Pd (100)/arsenene monolayer junction
functional: ML-r²SCAN+rVV10 with HSE06 band edges
remark: this method failed a lab check
n-type Schottky barrier: 0.98 eV

BaPtS3 (barium platinum sulfide) (No. 74)
functional: ML-r²SCAN+rVV10
mh: 1.15 m0

Ge9Pd2Rh6Se3 (P63/mmc)
functional: ML-r²SCAN
bulk modulus B0: 135 GPa

largely disordered NiSc deposited on a-HfO2
functional: ML-r²SCAN
remark: a learned potential made the glass
unrelaxed interfacial separation energy per unit area: 4.15 J/m^2

Ag2PbSe2S (0001) surface (No. 164)
functional: ML-r²SCAN
E_vac − EF: 5.25 eV

FeW deposited on a-Al2O3
functional: ML-r²SCAN
remark: a learned potential made the glass; this method failed a lab check
gate electrode EWF: 4.19 eV

melt-quenched amorphous 56CaO-28SiO2-16ZrO2 (mol%)
functional: ML-r²SCAN+rVV10
remark: a learned potential made the glass
formation energy per atom (E_form): -3.32 eV/atom

melt-quenched amorphous 40.7HfO2-19.8Ta2O5-22.8ZrO2-16.8MgO (mol%)
functional: ML-r²SCAN
remark: a learned potential made the glass
static dielectric constant: 19.2

amorphous Al57B39Ni4 oxynitride with 49% N
functional: ML-r²SCAN+rVV10
remark: a learned potential made the glass
formation energy per atom (E_form): -1.99 eV/atom

Sr5Si2Bi (102) surface (No. 140)
functional: ML-r²SCAN+rVV10
E_vac − EF: 2.76 eV

amorphous Si80Zr10B10 oxynitride with 5% N
functional: ML-r²SCAN+rVV10
remark: a learned potential made the glass
mass density: 2.48 g/cm³

P4_2/mnm MgF2 (110)/Fm-3m SrTe (100)
functional: ML-r²SCAN+rVV10 with HSE06 band edges
VBO (MgF2 − SrTe): -6.23 eV

TaBO4 (I41/amd)
functional: ML-r²SCAN
conduction-band effective mass: 3.3 m0

amorphous Cu50B45P5 oxide
functional: ML-r²SCAN with HSE06's shift
remark: a learned potential made the glass; this method failed a lab check
predicted Tauc-plot optical bandgap: 4.20 eV

Hf5Sn2 intermetallic (No. 72), Hf diffusion via vacancies, path: the easiest
functional: ML-r²SCAN on a learned potential's paths
migration barrier Em: 0.92 eV

Sr2CaSi3Ag3 (321) surface (No. 200)
functional: ML-r²SCAN
surface formation energy: 0.83 J/m^2

Mg3Cd2Pd16Au11 intermetallic (No. 8)
functional: ML-r²SCAN
bulk modulus B0: 153 GPa

RuCo2B3 (P1), (001) surface
functional: ML-r²SCAN
E_vac − EF: 4.92 eV

F-43m ZnS (110)/Imm2 Cu2SnTe3 (101) stack
functional: ML-r²SCAN+rVV10
remark: this method failed a lab check
interfacial work of separation: 0.42 J/m^2

crystalline MoVN2 deposited on a-Al2O3, with 7 interfacial O atoms per nm²
functional: ML-r²SCAN
remark: a learned potential made the glass; this method failed a lab check
gate electrode EWF: 6.08 eV

ReSbTeMo (No. 143), Vac_Mo^0, Mo-rich
functional: ML-r²SCAN
formation energy: 2.11 eV

TbPd5Sn intermetallic (No. 4)
functional: ML-r²SCAN
intraband plasma frequency: 3.53 eV

GaAs0.25P0.75/GaAs0.4375P0.5625 on GaP(110)
functional: ML-HSE06+SOC
remark: this method failed a lab check
VBO (GaAs0.25P0.75 − GaAs0.4375P0.5625): -0.16 eV

TiZnSn2IrWO10 (No. 25)
functional: ML-r²SCAN+U
conduction-band effective mass: 2.51 m0

Ba2CaP2 (Ibam)
functional: ML-HSEsol
remark: without LO-TO splitting
highest Γ-point phonon frequency: 300 1/cm

Hf2Ag3Au intermetallic (No. 99), (001)-oriented surface
functional: ML-r²SCAN
surface formation energy: 1.41 J/m^2

Li6ScAlO6 (lithium scandium aluminum oxide) (No. 149)
functional: ML-HSE
optical dielectric constant: 3.00

Dy2Cr2Sn (Immm)
functional: ML-r²SCAN
bulk modulus B0: 69 GPa

F-43m ErAuSn (110)/P4/nmm Ba2OTe (001)
functional: ML-r²SCAN+rVV10 with HSE06 band edges
remark: 4f levels left out
VBO (ErAuSn − Ba2OTe): 2.11 eV

Ba3NiMnO6 (R-3c), neutral Ba vacancy, Ba-rich
functional: ML-r²SCAN+U
formation energy: 7.88 eV

β-(Al0.25Ga0.75)2O3–β-Al0.75In0.5Ga0.75O3 heterointerface grown on β-Al0.5In0.25Ga1.25O3(001)
functional: an ML model of a dielectric-dependent hybrid+SOC
remark: this method failed a lab check
CBO (β-Al0.75In0.5Ga0.75O3 − β-Al0.5Ga1.5O3): -0.27 eV

SiAs (Cmc21), at 300 K
functional: ML-r²SCAN+rVV10
phonon thermal conductivity of the isotopically pure crystal: 27.9 W/m·K